Estimates, from a fitted model

Columns: ML-estimated band gap [eV]; ML-estimated highest phonon frequency [cm⁻¹]; ML-estimated modulus of elasticity [gigapascals]; ML-estimated volume per atom [Å³ per atom]
TbCrTeSeO: 0.50, 490, 83, 19.8
Sr8Al2IrO14 [No. 12]: 1.15, 739, 142, 14.0
K2Ba3(P2O7)2 [No. 19]: 6.57, 1134, 57, 15.9
ScBr3: 3.95, 283, 25.9, 30
K2ZnO2: 3.73, 569, 51, 17.8
Cd(YbO2)2: 4.11, 611, 140, 13.8
BiAg(SbS3)2: 1.20, 337, 40.9, 24
CsEr2GeS4: 2.29, 348, 67, 26
Ta2V2CdO11: 2.64, 1006, 106, 14.3
Sn0.2Te0.34Pb0.8Se0.66: 0.08, 58.8, 64, 30
KAu2Br3 [No. 63]: 2.96, 216, 13.7, 30
Ga3Sm0.1Dy0.9Se6: 2.11, 286, 58, 25
GdNO4: 4.75, 1316, 78, 12.3
Sc0.7Ti1.3Br3: 1.16, 306, 38.9, 26
CsPbBr0.8Cl2.2: 2.75, 155, 22.0, 36
RbPSe5.3O0.7 [Pca21]: 2.29, 704, 19.0, 28
Rb5P5Se12: 2.15, 484, 16.9, 31
Ba1.2Sr1.8SiO: 0.77, 351, 68, 28
Ba2V2S2O11: 2.35, 1197, 75, 14.1
CaV0.3W0.7O3: 1.02, 792, 191, 11.8
Ni(BF4)F: 5.41, 1102, 54, 11.5
AgSe3: 1.34, 247, 31.7, 25
Cs2HgSb9Se9: 1.22, 229, 29.1, 32
DyTlAg2S3: 1.76, 306, 52, 23
Te0.8S0.2: 0.67, 248, 36.7, 31
Rb2Pb(SeS4)2: 2.04, 453, 24.5, 28
RbEuSiS4: 1.77, 543, 35.4, 26
Ba5Nb2P2O15: 4.12, 1076, 98, 15.7
AgCu2PS4 [No. 31]: 2.42, 516, 69, 18.7
CsTiCu3Te4: 1.32, 280, 37.1, 29
RbCe2Ta2InSe10: 1.07, 273, 46.4, 27
LiSbTe1.98S0.02: 0.23, 247, 37.4, 28